| Compound | Method | Remark | Work of separation [J/m²] |
|---|---|---|---|
| Pm-3m CsPbBr3(110) on P63/mmc YCuO2(10-10) | ML-r²SCAN+rVV10 | this method failed a lab check | 0.53 |
| Ima2 Sr<sub>2</sub>In<sub>2</sub>O<sub>5</sub>(100)/Fd-3m Si(100) interface, lattice match 2 | ML-r²SCAN+rVV10 | this method failed a lab check | 3.16 |
| P4/mmm MnIr(112) on P63mc MgTe(10-10) | ML-r²SCAN+rVV10 | this method failed a lab check | 1.74 |
| P4<sub>2</sub>/mnm RuO<sub>2</sub>(101)/P4/nmm PtO(001) interface | ML-r²SCAN+rVV10 | this method failed a lab check | 2.56 |
| P-3m1 Ge<sub>2</sub>As<sub>2</sub>Te<sub>5</sub>(0001)/Fm-3m Ag(111) interface | ML-r²SCAN+rVV10 | this method failed a lab check | 0.88 |
| Fm-3m Rh(100) on P42/mnm MgF2(100) | ML-r²SCAN+rVV10 | this method failed a lab check | 0.54 |
| Fd-3m TiW(110) [bcc (110)]/Fm-3m SrO(100) interface | ML-r²SCAN+rVV10 | this method failed a lab check | 1.23 |
| Fm-3m Ag(111)/P4<sub>2</sub>/mnm MgF<sub>2</sub>(100) interface | ML-r²SCAN+rVV10 | this method failed a lab check | 0.36 |
| Pm-3m TiTc(100)/P2<sub>1</sub>/m NbSe<sub>3</sub>(10-1) interface | ML-r²SCAN+rVV10 | this method failed a lab check | 3.11 |
| Pm-3m ScPd<sub>3</sub>(110)/I-42d CuAlSe<sub>2</sub>(110) interface | ML-r²SCAN+rVV10 | this method failed a lab check | 2.00 |
| P4/mmm CuAu(101)/Pnma YScO<sub>3</sub>(110) interface | ML-r²SCAN+rVV10 | this method failed a lab check | 1.17 |
| Pm-3m KMgF3(110) on Fm-3m CaF2(111) | ML-r²SCAN+rVV10 | this method failed a lab check | 0.89 |
| P6<sub>3</sub>/mmc MoTe<sub>2</sub>(0001)/F-43m ZnS(110) interface, lattice match 2 | ML-r²SCAN+rVV10 | this method failed a lab check | 0.26 |
| Fm-3m Au(110)/Pnma CaSnO<sub>3</sub>(010) interface | ML-r²SCAN+rVV10 | this method failed a lab check | 1.30 |
| Pnma LaBO<sub>3</sub>(101)/Cmcm CaPtO<sub>3</sub>(011) interface | ML-r²SCAN+rVV10 | this method failed a lab check | 1.49 |
| Pnma Ni<sub>3</sub>B(011)/R-3m KYS<sub>2</sub>(10-11) interface | ML-r²SCAN+rVV10 | this method failed a lab check | 1.42 |